Estimates, from a fitted model

# ML-estimated band gap energy [electron-volts]; ML-estimated thermal conductivity [W/(m K)]; ML-estimated modulus of elasticity [gigapascals]
In2NiSe4 is 0.97 2.4 44.6
CoCl0.4Re1.6O8 is 2.68 2.2 45.4
InP0.56Sb0.44 (F-43m) is 0.56 7.4 69
Sr3B2N4 is 3.49 3.3 78
CaY0.25La0.75AlO4 is 5.96 3.0 207
BaCdGeSe4 is 2.55 0.80 40.3
K2LaO3 is 3.97 2.5 67
ZnSn(BiO3)2 is 2.64 1.5 117
Na2ReH9 is 5.43 2.4 31.9
Dy2Ca0.04Be1.96GeO7 is 5.89 4.2 213
As4H4BrS6N is 2.42 1.3 22.9
Ba2ZrSe2S2 is 1.31 0.9 68
AgAsCs2 is 1.31 0.67 18.7
Al0.93B0.07N is 5.90 19 324
Ba0.91Hg0.09S is 3.25 1.6 62
Pt2Si0.2Ge0.8O4 is 2.01 9 176
Rb2OsI6 (Fm-3m) is 1.22 0.55 14.6
Ba2CdSeO6 is 3.08 2.9 142
Mn3V4Sb3O9 is 0.97 2.7 109
GaO is 3.39 20 102
Na8SnSe6 is 2.27 1.1 30.7
Cu0.675Ga0.62Ge0.365S1.9Se0.1 (I-42d) is 2.19 2.1 84
Mo0.37W0.63S2 is 2.03 80 99
AgBiP2Se5.94Te0.06 is 1.37 1.1 34.5
Zr1.15Ta0.85N3.03O0.12 is 1.72 4.6 308
Rb2Br6Se is 2.05 0.56 19.9
Cs2AgBiBr5.93I0.07 is 2.15 0.34 23.1
NaBr0.98Cl0.02O3 is 5.81 1.5 42.5
K2CuBiNb3 is 0.62 6.3 52
LiHoSe2 is 2.77 2.3 68
In32Ir6O6.3S14.7 is 1.14 1.5 80
ordered K0.5Na1.5Se is 2.51 2.6 33.6